| formula | space group | case | method | remark | result |
|---|---|---|---|---|---|
| GaP(100)/OsO₂ interface | - | - | ML-DFT-r2SCAN | - | interface energy per unit area -1.40 J/m2 |
| ordered Hg₀.₄Zn₀.₆O(101̄3) surface | P3̄m1 | - | ML-r2SCAN+rVV10 | - | surface energy per unit area 0.76 J/m2 |
| B2MgMoO6 | Fm-3m | neutral Mg vacancy, Mg-rich | ML-r2SCAN+U | - | E_form 6.36 eV |
| AlGaN₂(0001̄)/Er₅Ga₃ interface | - | - | ML-r2SCAN with HSE06 band edges | this method failed a lab check; 4f levels left out | Schottky barrier to the conduction band 1.54 eV |
| Cd₂N₃ | Fdd2 | Si substituting for N (Si_N) | ML-r2SCAN with HSE06 band edges | further charges may be stable | (0/1−) thermodynamic transition level above the valence band edge 0.59 eV |
| SrWON₂ | P4̄2m | - | ML-DFT-r2SCAN | - | effective mass (holes) 0.86 m_e |
| Cs₄PbF₆(123̄2) surface | R3̄c | from the bulk band edges | ML-DFT-r2SCAN | - | VBM depth below vacuum 4.87 eV |
| Ti₈C₅(0001)/AgAlSe₂(101) interface | - | - | ML-r2SCAN+rVV10 with HSE06 band edges | this method failed a lab check | Schottky barrier to the conduction band 0.47 eV |
| Zn2BeO3 | Imm2 | - | ML-DFT-HSE06 | - | formation energy from the elements -1.91 eV/atom |
| ZnSn2Cl6 | C2/c | (11-1) surface | ML-DFT-r2SCAN | - | surface energy per unit area 0.09 J/m2 |
| glassy Si-La-Ta-O-N (cation ratio Si:La:Ta = 50:46:4, N/(N+O) = 0.14) | - | - | ML-DFT-r2SCAN | a learned potential made the glass | formation energy per atom -3.06 eV/atom |
| Al with B in solid solution (800 K) | - | - | ML-DFT-r2SCAN | - | Gibbs energy of GB segregation -0.77 eV |